Machine-learning estimates, not calculations

Q: What does surrogate r2SCAN give for the S interstitial in the 0 charge state in HfO2 (space group Pca21) (polar orthorhombic)?
A: The diffusion barrier is 1 eV.